Values estimated by a neural network.

HfSi2Ag2Sn2O9 [P21/c]; ML-r2SCAN+rVV10 shifted to the HSE06 gap; refractive index at long wavelengths: 2.07
Sr₂FeO₃F [P4/nmm]; ML-r2SCAN+U shifted to the HSE06 gap; refractive index at long wavelengths: 1.89